Task: estimate the ML-r²SCAN+rVV10 result for AlCu5Sn [P4/mmm, #123].
Answer: formation energy per atom -0.02 eV per atom

Task: estimate the ML-DFT (r2SCAN) result for Ti4CoGa2 [Pbam, #55].
Answer: plasma frequency 2.09 eV

Q: What does an ML model of the study of adsorption in HSE06+D4 (starting from r²SCAN's structures) give for the Ca3V6Si2O22(001) surface [P2_1, #4]?
A: The HSE06-D4 E_ad of F is 1.39 eV.

Q: What does ML-HSE06+SOC give for the In0.9375Al0.0625As0.75Sb0.25/GaSb heterojunction on a (001) In0.25Al0.75Sb substrate (remark: this method failed a lab check)?
A: The ΔE_v (first layer relative to the second layer) is -0.39 eV.

Task: estimate the ML-r²SCAN with HSE06's shift result for amorphous Hf73La14Al13 oxide (remark: a learned potential made the glass; this method failed a lab check).
Answer: estimated Tauc bandgap E_g 5.58 eV

Q: What does ML-DFT-PBEsol give for YbGa2Ge3 [Cmc2_1, #36]?
A: The electrical resistivity at 300 K is 68 μΩ·cm.

Task: estimate the ML-hybrid DFT (HSE06) result for KMn2H3Tc2O10 [C2/m, #12].
Answer: electronic contribution to the dielectric constant 4.29

Q: What does ML-hybrid DFT (HSE06) give for CoCuP2O7 [C2]?
A: The estimated bandgap energy is 2.64 eV.

Q: What does ML-DFT (r2SCAN) give for the La3BiTeP2(010) surface [P1, #1]?
A: The γ_surf is 0.73 J/m^2.

Q: What does ML-DFT (r2SCAN) give for the NiTeO4(10-1) surface [P2/m, #10]?
A: The ionization potential is 7.24 eV.

Task: estimate the ML-DFT (r2SCAN) result for Cs3Au2F [Cmcm, #63].
Answer: electron effective mass 0.49 m_0

Q: What does ML-r²SCAN+rVV10 with HSE06 band edges give for Si on Ga's site in GaAs [F-43m] (remark: further charges may be stable)?
A: The donor level (+1/0) above E_v is 1.36 eV.

Q: What does ML-DFT (r2SCAN) give for ScCu4As2 [P4_2/mnm, #136]?
A: The plasma frequency is 3.71 eV.

Task: estimate the ML-DFT (r2SCAN) result for Ca7Mg6Zn2Ni9Sn12Rh3 [P1, #1].
Answer: estimated bandgap energy 0.00 eV

Task: estimate the ML-DFT (r2SCAN) result for BaLaAu4 [P6/mmm, #191].
Answer: modulus of rigidity 15.2 GPa

Task: estimate the ML-DFT (r2SCAN) result for a-GeOxNy (O:N = 57:43) (remark: a learned potential made the glass).
Answer: zero-frequency dielectric constant 9.2

Task: estimate the ML model of a dielectric-dependent hybrid+SOC result for Sr0.5Pb0.5ZrO3/BaZrO3 on Ba0.5Ca0.5Sn0.75Ti0.25O3(001) (remark: this method failed a lab check).
Answer: ΔE_v (first layer relative to the second layer) 1.30 eV

Task: estimate the ML-r²SCAN+rVV10 with HSE06 band edges result for ML Bi2Se3 supported on Ti(0001) (remark: this method failed a lab check).
Answer: electron injection barrier -0.41 eV

Task: estimate the ML-r²SCAN+rVV10 result for a-Sb6Se90Sn4 (remark: a learned potential made the glass).
Answer: material density 4.46 g cm⁻³

Q: What does ML-r²SCAN+rVV10 give for the Al3Sc(111)/KTaO3(110) interface (remark: this method failed a lab check)?
A: The ideal work of separation (W_sep) is 1.15 J/m^2.

Task: estimate the ML-hybrid DFT (HSE06) result for the SrPtV2O8(01-13) surface [P-3m1, #164] (from the bulk band edges).
Answer: ionization potential 8.07 eV

Task: estimate the ML-DFT (r2SCAN) result for the (12-32) surface of ZnTi(SO4)3 [R3c].
Answer: γ_surf 0.64 J/m^2

Task: estimate the ML-r²SCAN+rVV10 result for MoP(10-11) [P-6m2] on a KCl(100) [Fm-3m] substrate (remark: this method failed a lab check).
Answer: separation work 0.53 J/m^2

Task: estimate the ML-r²SCAN+rVV10 result for TaV3O10 [I4/mmm, #139] (remark: without LO-TO splitting).
Answer: highest phonon wavenumber at q = 0 (without LO–TO splitting) 1033 cm^-1